Compound & Theory & Remark & Result \\
\hline
glassy Si₀.₅₇Sr₀.₄₃O₁.₅₇ & ML-HSE06 & a learned potential made the glass & estimated energy gap including band tails 5.35 eV \\
amorphous Si46Mg44Mo10 oxide & ML-HSE06 & a learned potential made the glass & estimated energy gap including band tails 4.41 eV \\
glassy S₂₈Se₇₂ & ML-r2SCAN+D3 & a learned potential made the glass & estimated electronic band gap ignoring tail states 1.83 eV \\
glassy Si₀.₆₁Al₀.₃₆La₀.₀₃OxNy (N/(N+O) = 0.16) & ML-r2SCAN & a learned potential made the glass & estimated energy gap including band tails 3.62 eV \\